Surrogate-model predictions

| Crystal | Method | Remark | Result |
|---|---|---|---|
| Cmcm TiSi2(021) on P-3m1 Pr2O3(01-11) | ML-estimated r2SCAN+rVV10 | this method failed a lab check: work of separation | interface separation energy 1.4 J m⁻² |
| Ir2Si(001) grown on SrNbO3(101) | ML-estimated r2SCAN+rVV10 | - | interface separation energy 2.7 J m⁻² |
| InGaP2(001) [zincblende (100)] grown on LiF(100) | ML-estimated r2SCAN+rVV10 | - | interface separation energy 0.4 J m⁻² |
| SrMg(110) grown on Ca3VN3(100) | ML-estimated r2SCAN+rVV10 | this method failed a lab check: work of separation | interface separation energy 0.8 J m⁻² |
| P63/mmc Hf(10-10) on I4/mmm La2O2Te(102) | ML-estimated r2SCAN+rVV10 | this method failed a lab check: work of separation | interface separation energy 1.4 J m⁻² |
| FePt(101) grown on V3Sn(111) | ML-estimated r2SCAN+rVV10 | - | interface separation energy 4.2 J m⁻² |
| Mo2N(001) grown on TiC(100) | ML-estimated r2SCAN+rVV10 | - | interface separation energy 4.8 J m⁻² |
| Fm-3m Co2MnGe(111) on Fm-3m Ir(111) | ML-estimated r2SCAN+rVV10 | - | interface separation energy 4.9 J m⁻² |
| P-62m TaN(10-10) on R-3m LiRhO2(0001) | ML-estimated r2SCAN+rVV10 | this method failed a lab check: work of separation | interface separation energy 2.6 J m⁻² |
| VC(001) (rock salt type)/Ni(111) interface | ML-estimated r2SCAN+rVV10 | this method has passed no lab check, and failed one on pairs that react | work of interfacial separation per unit area 3.4 J m⁻² |
| hexagonal Co(10-11) grown on V6Si5(110) | ML-estimated r2SCAN+rVV10 | - | interface separation energy 4.7 J m⁻² |
| P6/mmm HfB2(11-20) on F-43m BeSe(110) | ML-estimated r2SCAN+rVV10 | this method failed a lab check: work of separation | interface separation energy 1.7 J m⁻² |